Compound  Symmetry  Functional  Plasma frequency along the direction where it is lowest [eV]
orthorhombic Cu1 Eu1 Pd1 Zn2  No. 44  ML-r2SCAN meta-GGA  4.00
Li5Hf3Se8  R-3m  ML-r2SCAN+rVV10  1.62
Zr4Ti9Si3CN4  Amm2  ML-r2SCAN meta-GGA  1.99
monoclinic Bi4 Nb1 Sc4  No. 8  ML-r2SCAN meta-GGA  1.32
Ta2MnAl3  Cmcm  ML-r2SCAN meta-GGA  1.82
tetragonal Ni4 Rb1 S3  No. 123  ML-r2SCAN meta-GGA  0.64
orthorhombic Ba1 V7 Zn5  No. 44  ML-r2SCAN meta-GGA  1.26
orthorhombic Ag2 Pt1 Sb3  No. 65  ML-r2SCAN meta-GGA  5.04